Q: What does ML-r2SCAN give for Mg6Ge2Si in #71?
A: The electron effective mass m_e* along the c direction is 0.43 m₀.

Q: What does ML-r2SCAN give for Cs3HSi4 in #59?
A: The electron effective mass m_e* along the c direction is 0.58 m₀.

Task: estimate the ML-r2SCAN result for LiMgAgSiS4 in #82.
Answer: electron effective mass m_e* along the c direction 0.35 m₀

Task: estimate the ML-r2SCAN result for Mg2O3 in #62.
Answer: electron effective mass m_e* along the c direction 1.54 m₀

Task: estimate the ML-r2SCAN result for Rb8Zr4S9O3 in #13.
Answer: electron effective mass m_e* along the c direction 2.47 m₀

Task: estimate the ML-r2SCAN+rVV10 result for Cs2Sr2BiSb in #99.
Answer: electron effective mass m_e* along the c direction 0.261 m₀

Task: estimate the ML-r2SCAN+U result for Sb2MgMnO6 in #146.
Answer: electron effective mass m_e* along the c direction 0.66 m₀

Task: estimate the ML-r2SCAN result for KPd2F5 in #74.
Answer: electron effective mass m_e* along the c direction 6.6 m₀

Task: estimate the ML-r2SCAN+rVV10 result for Ag2InSbSe4 in #82.
Answer: electron effective mass m_e* along the c direction 0.62 m₀

Task: estimate the ML-r2SCAN result for Bi2OF4 in #4.
Answer: electron effective mass m_e* along the c direction 1.17 m₀

Task: estimate the ML-r2SCAN+rVV10 result for TlAuSnS3 in #12.
Answer: electron effective mass m_e* along the c direction 0.41 m₀

Task: estimate the ML-r2SCAN+rVV10 result for Li2HgI4 in I-4.
Answer: electron effective mass m_e* along the c direction 0.56 m₀

Task: estimate the ML-r2SCAN+rVV10 result for KTlS3 in #36.
Answer: electron effective mass m_e* along the c direction 0.45 m₀

Q: What does ML-r2SCAN give for SrGe2O5 in #63?
A: The electron effective mass m_e* along the c direction is 0.34 m₀.

Task: estimate the ML-r2SCAN result for Na3CdB5O10 in #14.
Answer: electron effective mass m_e* along the c direction 0.60 m₀

Q: What does ML-r2SCAN+rVV10 give for C14H10CdN6Zn in #66?
A: The electron effective mass m_e* along the c direction is 4.4 m₀.

Task: estimate the ML-r2SCAN+rVV10 result for BaRaMg4Sb4 in #146.
Answer: electron effective mass m_e* along the c direction 0.94 m₀

Task: estimate the ML-r2SCAN result for CaSnO3 in I4/mcm.
Answer: electron effective mass m_e* along the c direction 0.36 m₀

Q: What does ML-r2SCAN+rVV10 give for Cs2RbSr2Cl7 in #139?
A: The electron effective mass m_e* along the c direction is 0.58 m₀.

Q: What does ML-r2SCAN give for Zr2SiN4 in #62?
A: The electron effective mass m_e* along the c direction is 1.15 m₀.

Q: What does ML-r2SCAN+rVV10 give for C14H11ClO2 in P-1?
A: The electron effective mass m_e* along the c direction is 4.8 m₀.

Task: estimate the ML-r2SCAN result for NdSc3(BO3)4 in #155.
Answer: electron effective mass m_e* along the c direction 7.8 m₀

Q: What does ML-r2SCAN give for PbLuF5 in #15?
A: The electron effective mass m_e* along the c direction is 0.89 m₀.

Q: What does ML-r2SCAN give for MgZr(BO3)2 in #148?
A: The electron effective mass m_e* along the c direction is 6.1 m₀.